All results below come from a machine-learned surrogate that estimates what the named method would give; none is a calculation or measurement. Some random noise has been added.

Within surrogate HSE06, the neutral binding energy (referenced to the two isolated neutral defects, positive if pairing is favoured) for a vacancy left by a missing S atom in monolayer MoS2 after capturing a single Cl adatom comes to 4.0 eV.
Turning to the 1NN complex of interstitial C with the Mn_Mo substitutional defect in MoS2 (P63/mmc), the surrogate HSE06 defect binding energy (pair and separate parts all uncharged, positive means bound) amounts to 1.24 eV.
When the 1NN complex of Si on the Mo sublattice with the W adatom in monolayer MoTe2 is treated with surrogate HSE06, the pair binding energy (energy of the isolated neutral defects minus that of the neutral pair) is 3.1 eV.
When the nearest-neighbour pair of Pt at a site normally held by B and a vacant As site in zinc-blende BAs (remark: all defects neutral) is treated with surrogate HSE06, the binding energy is 4.2 eV.
Going by surrogate HSE06, the defect-pair binding energy (all species neutral, positive for attraction) for a complex of one Ni atom in an interstitial position and a single Zn interstitial at nearest-neighbour separation in MoS2 (P63/mmc) should be 0.5 eV.
